Properties predicted by machine learning for known or invented materials (not simulated directly)

ML-hybrid DFT (HSE06) gives BaAl<sub>2</sub>Te<sub>4</sub> (P4/nbm, tetragonal) an ε<sub>∞</sub> of 6.1.
ML-r2SCAN+rVV10 predicts that La<sub>2</sub>O<sub>3</sub>(110) (Ia-3) covered by Ni(111) (Fm-3m) (remark: this method failed a lab check) has an ideal work of separation of 1.3 J/m².
ML-DFT (r2SCAN) predicts that Mg3AsSb (P-42m) has an electron effective mass of 0.3 m_0.
ML-DFT (r2SCAN) predicts that SrY<sub>2</sub>Ag<sub>2</sub> (P4/mbm, tetragonal) has a Drude plasma frequency of 2.7 eV.